Surrogate-model predictions

{"formula": "R-3m PtTe(0001) on Pnma TlF3(101)", "xc": "ML-r2SCAN+rVV10", "remark": "this method failed a lab check: work of separation", "work of interfacial separation [J m-2]": 0.8}
{"formula": "Fm-3m Pt(111)/Pbam Y4C5(100) junction", "xc": "ML-r2SCAN+rVV10", "work of interfacial separation [J m-2]": 3}
{"formula": "Cmmm BiTi8O7(010)/I4_1md TaAs(001) junction", "xc": "ML-r2SCAN+rVV10", "work of interfacial separation [J m-2]": 2.9}
{"formula": "C2/m CuAl(11-2)/R-3m SrCN2(11-20) junction", "xc": "ML-r2SCAN+rVV10", "remark": "this method failed a lab check: work of separation", "work of interfacial separation [J m-2]": 1.1}
{"formula": "Pm-3m YbIn(110) on Pnma CaSc2O4(001)", "xc": "ML-r2SCAN+rVV10", "remark": "this method failed a lab check: work of separation", "work of interfacial separation [J m-2]": 1.4}
{"formula": "Fm-3m Au(111)/I-42m Zr3GeO8(101) junction", "xc": "ML-r2SCAN+rVV10", "remark": "this method failed a lab check: work of separation", "work of interfacial separation [J m-2]": 0.9}
{"formula": "Pm-3m CoGa(110)/Fm-3m TiC(100) junction", "xc": "ML-r2SCAN+rVV10", "work of interfacial separation [J m-2]": 2.3}
{"formula": "I-4 Ti3Ge(110)/I-42d SiO2(001) junction", "xc": "ML-r2SCAN+rVV10", "remark": "this method failed a lab check: work of separation", "work of interfacial separation [J m-2]": 2.7}
{"formula": "K(110) coating on B-terminated VB2(0001)", "xc": "ML-r2SCAN+rVV10", "remark": "this method has passed no lab check, and failed one on pairs that react", "work of separation (WoS) [J m-2]": 1.6}
{"formula": "Os(0001) on Ru-ended RuSi(111) (caesium chloride structure)", "xc": "ML-r2SCAN+rVV10", "remark": "this method has passed no lab check, and failed one on pairs that react", "work of separation (WoS) [J m-2]": 4.3}
{"formula": "Pm-3m HoHg(110)/F-43m BN(110) junction", "xc": "ML-r2SCAN+rVV10", "remark": "this method failed a lab check: work of separation", "work of interfacial separation [J m-2]": 1.8}
{"formula": "Immm Rb2PtS2(011) on Pmn21 Cu3AsS4(010)", "xc": "ML-r2SCAN+rVV10", "work of interfacial separation [J m-2]": 0.4}